Values estimated by a neural network for materials that may not exist:

ML-r2SCAN with HSE06 band edges run on C2H4NaO6P (P2/c), P vacancy (remark: further charges may be stable) finished: (+/0) level relative to the valence band maximum = 2.50 eV
ML-r²SCAN run on Ba6Y2W3O18 (R-3m) finished: predicted energy band gap = 3.21 eV
ML-r²SCAN run on HfZrGe2O8 (I-4m2) finished: ion-clamped dielectric constant = 4.03
ML-r²SCAN run on Ag2CuPdTe4 (#111), neutral missing Cu atom (VCu), under copper-rich conditions finished: ΔEf = 0.67 eV
ML-r²SCAN run on Ca2ZnP2(100) surface (#122) finished: ionization potential = 3.86 eV
ML-r2SCAN+rVV10 run on Ba2AsTe2 (2L) (remark: this method failed a lab check) finished: work of adhesion (Wad) = 0.284 J m⁻²
ML-r²SCAN run on Sn6TaOF15 (#9) finished: effective mass of holes = 6.6 m_e
ML-r²SCAN run on HfMnTe2Se2 (#205) finished: plasma energy = 0.83 eV
ML-r2SCAN with HSE06 band edges run on Pt2Sn3 on Si(111) (remark: this method failed a lab check) finished: electron barrier height = 0.72 eV
ML-r²SCAN run on Ni5RuPt4 (#123) finished: predicted energy band gap = 0.00 eV
ML-r2SCAN and HSE06 run on Sc7Ta8Ge7AsO47 (#2) finished: low-frequency dielectric constant = 22.9
ML-r2SCAN+rVV10 run on Mn3Se2S(110) surface (#59) finished: surface energy γ = 0.59 J m⁻²
ML-r2SCAN+rVV10 run on CsZr2(PO4)3 (R-3c) finished: average electron effective mass = 6.7 m_e
ML-r2SCAN+rVV10 with HSE06 band edges run on NbGe2(0001) [P6_222] deposited on BaSrTi2O6(100) [I4mm] [perovskite (110)] (remark: this method failed a lab check) finished: electron barrier height = 0.13 eV
ML-QSGW run on Si2Sn3Te10 (#35) finished: predicted energy band gap = 1.13 eV
ML-HSE run on PbRh2Se4 (#10) finished: predicted energy band gap = 0.59 eV
ML-r2SCAN+rVV10 run on Sb(0001) on a ZrSi(210) substrate (remark: this method failed a lab check) finished: separation work = 0.95 J m⁻²
ML-r²SCAN run on Ge2TeS3 (I-4), at 300 K finished: isotope-pure lattice thermal conductivity (LTC) = 2.88 W m⁻¹ K⁻¹
ML-r²SCAN run on Ca2FeNi16 (P4/mbm) finished: predicted energy band gap = 0.00 eV
ML-r2SCAN+rVV10 run on CsTbO2 (#143) finished: effective mass of holes = 3.6 m_e
ML-HSE run on Rb6Si10O23 (#38) finished: ion-clamped dielectric constant = 2.28
ML-r2SCAN+rVV10 with HSE06 band edges run on monolayer WSSe (Se side down) on Ag(110) (remark: this method failed a lab check) finished: electron barrier height = 0.64 eV
ML-r2SCAN with HSE06's shift run on Te33S27P20Ge20 glass (remark: a learned potential made the glass; this method failed a lab check) finished: predicted optical band gap (Tauc) = 0.82 eV
ML-r²SCAN run on Li solute in Al at 500 K finished: ΔG_seg (bulk → GB) = -0.22 eV
ML-r2SCAN+rVV10 with HSE06 band edges run on Pb(111) on a ThO2(110) substrate finished: electron barrier height = 3.09 eV
ML-HSE06 with spin–orbit coupling run on In0.375Ga0.625As0.5625Sb0.4375/AlAs, coherently strained to (001)-oriented InAs (remark: this method failed a lab check) finished: barrier height for electrons going from In0.375Ga0.625As0.5625Sb0.4375 to AlAs = 0.44 eV
ML-HSE06 with spin–orbit coupling run on In0.6875Ga0.3125As0.875Sb0.125/Ga0.6875Al0.3125Sb, coherently strained to (001)-oriented GaSb (remark: this method failed a lab check) finished: barrier height for electrons going from In0.6875Ga0.3125As0.875Sb0.125 to Al0.3125Ga0.6875Sb = 1.14 eV
ML-r2SCAN+rVV10 run on Al2AsPO8 (#20) finished: average electron effective mass = 0.67 m_e
ML-r²SCAN run on BaSrCa4V4O16 (Pca21) finished: effective mass of holes = 11.1 m_e
ML-r2SCAN+rVV10 run on Sn(110) [I4_1/amd]/MnPt(001) [P4/mmm] junction, fit 2 (remark: this method failed a lab check) finished: ideal work of separation (W_sep) = 2.87 J m⁻²
ML-HSE run on Sr4Nb2O9 (#176), F-for-O substitution (FO) (remark: further charges may be stable) finished: (+/0) level relative to the valence band maximum = 4.24 eV
ML-r²SCAN run on Sc2Cu17 (R-3m) finished: formation energy per atom = -0.08 eV per atom